Properties predicted by machine learning for real and hypothetical materials (not first-principles results)

an ML model of a dielectric-dependent hybrid + SOC run on SrZr0.25Ge0.75O3/LaAlO3 on NaTa0.25Nb0.75O3(001) (remark: this method failed a lab check) finished: valence-band offset (SrZr0.25Ge0.75O3 minus LaAlO3) = -0.10 eV